Surrogate-model predictions

ML-r2SCAN+rVV10 run on Nb3B2 (111) [P4/mbm]/YGe (111) [Cmcm] stack finished: work per unit area to separate the interface into two free surfaces = 2.97 J/m²